# Approximate values from a learned model for known or invented materials (not first-principles results)

- tetragonal AgNbF6 in P42/mcm: ML-r2SCAN ΔE(VB1–VB2) 0.001 eV
- trigonal Cs3Ca2CdF9 in P-3m1: ML-r2SCAN ΔE(VB1–VB2) 0.001 eV
- monoclinic RbLiNd2Mo4O16 in C2/c: ML-r2SCAN ΔE(VB1–VB2) 0.001 eV
- trigonal Hf2OSe3 in P-3m1: ML-r2SCAN+rVV10 ΔE(VB1–VB2) 0.013 eV
- KInTeMo2O10 in P-3m1: ML-r2SCAN ΔE(VB1–VB2) 0.766 eV
- C8H8Li2O2 in P-1: ML-r2SCAN+rVV10 ΔE(VB1–VB2) 0.026 eV
- triclinic RbLi8ThSb2Se10 in P-1: ML-r2SCAN ΔE(VB1–VB2) 0.080 eV
- triclinic C18H17BrO2Fe in P-1: ML-r2SCAN+rVV10 ΔE(VB1–VB2) 0.005 eV